Task: estimate the ML-r2SCAN with hybrid band edges result for amorphous In2O3 on Si (remark: a learned potential made the glass; this method failed a lab check).
Answer: electron tunneling barrier -1.58 eV